Estimates, from a fitted model

Columns: ML-estimated elastic modulus [GPa]; ML-estimated bulk modulus B [GPa]; ML-estimated Debye temperature θ_D [K]; ML-estimated enthalpy of formation [eV/atom]; ML-estimated thermal conductivity [W/(m K)]
Nb7Ni6: 240 208 386 -0.23 14
Ti2SeS: 180 121 437 -1.3 5.6
MnN0.9312P0.0388: 260 167 610 -0.45 19
Cu6Bi5: 51 53 162 0.06 18
Ge0.94Sb0.06: 100 67 320 0.02 9
Mo0.52Zr0.48N: 390 282 603 -1.2 16
Al2.776Ni5.149Hf0.072B0.0029Pt0.0001 (Cmmm, orthorhombic): 200 171 458 -0.51 28
Al0.8Co6.32W0.792Mn0.088: 260 203 451 -0.09 19